Estimates for ideal, clean interfaces

Crystal	Method	Remark	Work of separation [J/m2]
Pmmn TaNi3(100) on P-31m CaSb2O6(10-11)	ML-r²SCAN+rVV10	this method failed a lab check: work of separation	2.64